ZnSnF$_{6}$(01$\bar{1}$2) (R$\bar{3}$) on HfS$_{3}$(001) (P2$_{1}$/m) by ML-r²SCAN+rVV10 with HSE06 band edges → valence offset (film less substrate) -5.22 eV
I4/mmm Rb2HgO2(001) on R-3c TeO3(01-12) by ML-r²SCAN+rVV10 with HSE06 band edges → valence offset (film less substrate) 2.23 eV
SiO$_{2}$(100) (I$\bar{4}$2d) on MgSe$_{2}$(110) (Pa$\bar{3}$) by ML-r²SCAN+rVV10 with HSE06 band edges → valence offset (film less substrate) -3.52 eV
PtP$_{2}$(100) (Pa$\bar{3}$) on SrO$_{2}$(001) (I4/mmm) by ML-r²SCAN+rVV10 with HSE06 band edges → valence offset (film less substrate) 0.70 eV
ZnSe(100) (F$\bar{4}$3m) on NiWO$_{4}$(010) (P2/c) by ML-r²SCAN+rVV10 with HSE06 band edges → valence offset (film less substrate) 2.18 eV
Cs$_{2}$TeCl$_{6}$(111) (Fm$\bar{3}$m) on SiSe$_{2}$(010) (Ibam) by ML-r²SCAN+rVV10 with HSE06 band edges → valence offset (film less substrate) -0.36 eV
NaBr(100) (Fm$\bar{3}$m) on ZnCO$_{3}$(10$\bar{1}$4) (R$\bar{3}$c) by ML-r²SCAN+rVV10 with HSE06 band edges → valence offset (film less substrate) 0.94 eV
BeTe(110) (F$\bar{4}$3m) on C(110) (Fd$\bar{3}$m) by ML-r²SCAN+rVV10 with HSE06 band edges → valence offset (film less substrate) 0.13 eV
SnSe(010) (Cmcm) on Bi$_{2}$GeTe$_{4}$(0001) (R$\bar{3}$m) by ML-r²SCAN+rVV10 with HSE06 band edges → valence offset (film less substrate) 0.69 eV
InSe(0001) (R3m) on Ag$_{2}$BaS$_{2}$(10$\bar{1}$1) (P$\bar{3}$m1), fit 2 by ML-r²SCAN+rVV10 with HSE06 band edges → valence offset (film less substrate) -0.70 eV
NaBr(100) (Fm$\bar{3}$m) on HfS$_{2}$(0001) (P$\bar{3}$m1) by ML-r²SCAN+rVV10 with HSE06 band edges → valence offset (film less substrate) 0.00 eV
ZnAl$_{2}$O$_{4}$(110) (Fd$\bar{3}$m) on BiNbO$_{4}$(010) (Pnna) by ML-r²SCAN+rVV10 with HSE06 band edges → valence offset (film less substrate) -0.89 eV
AgGaS$_{2}$(101) (I$\bar{4}$2d) on InGaSb$_{2}$(100) (P$\bar{4}$m2) [zincblende (110)] by ML-r²SCAN+rVV10 with HSE06 band edges → valence offset (film less substrate) -1.28 eV
Te(10$\bar{1}$0) (P3$_{1}$21) on MoS$_{2}$(0001) (R3m) by ML-r²SCAN+rVV10 with HSE06 band edges → valence offset (film less substrate) 0.86 eV
SiO$_{2}$(110) (I$\bar{4}$2d) on BiSe$_{2}$(100) (C2/m) by ML-r²SCAN+rVV10 with HSE06 band edges → valence offset (film less substrate) -3.81 eV
LaTaO$_{4}$(100) (P2$_{1}$/c) on MgTiO$_{3}$(10$\bar{1}$4) (R$\bar{3}$) by ML-r²SCAN+rVV10 with HSE06 band edges → valence offset (film less substrate) 0.34 eV
KLaO$_{2}$(10$\bar{1}$4) (R$\bar{3}$m) on SrTiO$_{3}$(110) (Pm$\bar{3}$m) by ML-r²SCAN+rVV10 with HSE06 band edges → valence offset (film less substrate) 1.20 eV
Bi$_{2}$Se$_{3}$(0001) (R$\bar{3}$m) on Li$_{2}$CeP$_{2}$(0001) (P$\bar{3}$m1) by ML-r²SCAN+rVV10 with HSE06 band edges → valence offset (film less substrate) -0.81 eV
PdF$_{4}$(110) (Fdd2) on Ag$_{3}$PS$_{4}$(100) (Pmn2$_{1}$) by ML-r²SCAN+rVV10 with HSE06 band edges → valence offset (film less substrate) -1.57 eV
HfO$_{2}$(001) (P4$_{2}$/nmc) on CsPbF$_{3}$(110) (Pm$\bar{3}$m) by ML-r²SCAN+rVV10 with HSE06 band edges → valence offset (film less substrate) -2.48 eV
InGaN$_{2}$(100) (Pmc2$_{1}$) [wurtzite (11-20)] on CaZn$_{2}$P$_{2}$(10$\bar{1}$1) (P$\bar{3}$m1), fit 2 by ML-r²SCAN+rVV10 with HSE06 band edges → valence offset (film less substrate) -1.16 eV
BAs(111)B (F$\bar{4}$3m) on LaSF(001) (P4/nmm) by ML-r²SCAN+rVV10 with HSE06 band edges → valence offset (film less substrate) 2.38 eV
Cu$_{2}$SiSe$_{3}$(010) (Cc) on Ge(110) (Fd$\bar{3}$m) by ML-r²SCAN+rVV10 with HSE06 band edges → valence offset (film less substrate) -0.61 eV
Ba$_{3}$W$_{2}$O$_{9}$(11$\bar{2}$0) (R$\bar{3}$c) on TeO$_{3}$(11$\bar{2}$0) (R$\bar{3}$c) by ML-r²SCAN+rVV10 with HSE06 band edges → valence offset (film less substrate) 1.84 eV